Estimated by a model fitted to DFT

* Fm-3m ZrN(100) on Fm-3m RbH(100): ML-predicted r²SCAN+rVV10 (remark: this method failed a lab check: work of separation) work of separation 0.7 J/m2
* Zr₂Se(010) (Pnnm)/Pa(110) (I4/mmm): ML-predicted r²SCAN+rVV10 work of separation 2.8 J/m2
* Fd-3m Ti2C(100) on Pca21 PtGeSe(100): ML-predicted r²SCAN+rVV10 (remark: this method failed a lab check: work of separation) work of separation 2.7 J/m2
* LaPt₂(111) (Fd3̄m)/PbF₂(111) (Fm3̄m): ML-predicted r²SCAN+rVV10 (remark: this method failed a lab check: work of separation) work of separation 1.5 J/m2
* LaRh(010) (Cmcm)/Ir₃Si₄(100) (Pnma): ML-predicted r²SCAN+rVV10 work of separation 2.8 J/m2
* HfTe₂(0001) (P3̄m1)/BaZnO₂(101̄0) (P3₁21): ML-predicted r²SCAN+rVV10 (remark: this method failed a lab check: work of separation) work of separation 0.4 J/m2
* Fe₂B(101) (I4/mcm)/KMgH₃(110) (Pm3̄m): ML-predicted r²SCAN+rVV10 (remark: this method failed a lab check: work of separation) work of separation 1.5 J/m2
* Hf₃Si₂(100) (P4/mbm)/Ta₃N₅(001) (Cmcm): ML-predicted r²SCAN+rVV10 (remark: this method failed a lab check: work of separation) work of separation 3 J/m2